Surrogate-model predictions

We ran ML-estimated r2SCAN on N migration by the vacancy mechanism in Si [Fd-3m] (diamond-cubic, on Si's site, paired with a vacancy of Si, charge +2) and found that its migration barrier is 2.51 eV.
When As migration by the interstitial mechanism in Y3Al5O12 [Ia-3d] (garnet, charge +1) is calculated with ML-estimated r2SCAN, the migration barrier is 0.93 eV.
When titanium hopping between interstitial positions in zinc telluride (+3 charge state) is calculated with surrogate r2SCAN, the migration barrier is 1.43 eV.
When silver hopping between interstitial positions in diamond-cubic carbon [Fd-3m, cubic] (+2 charge state) is calculated with ML-r2SCAN, the migration barrier is 1.98 eV.